# Predictions of a model fitted to DFT for materials that may not exist (not simulated directly)

Calculations on Mo2H32C22BrClO6 (P-1) with ML-r2SCAN+rVV10 yield a hole mass of 27.5 m_e.
With ML-DFT-r2SCAN, we obtain for Sr$_7$Pa$_4$ZrF$_{44}$ (P1) a hole mass of 20.5 m_e.
Calculations on ordered Ba0.5Ca0.5InCl3 (R3) with ML-r2SCAN+rVV10 yield a hole mass of 4.2 m_e.
Calculations on K2SnPaTe4 (P2/m) with ML-r2SCAN+rVV10 yield a hole mass of 1.66 m_e.
Calculations on BaAg$_2$SnSe$_2$Te$_2$ (Pnma) with ML-r2SCAN+rVV10 yield a hole mass of 0.56 m_e.
Calculations on KTlCrO$_4$ (Cmcm) with ML-DFT-r2SCAN yield a hole mass of 1.73 m_e.
Calculations on ZrAgIn (F-43m) with ML-DFT-r2SCAN yield a hole mass of 0.98 m_e.
Calculations on BaLa$_4$V$_4$GeO$_{15}$ (C2/c) with ML-r2SCAN+U yield a hole mass of 6.1 m_e.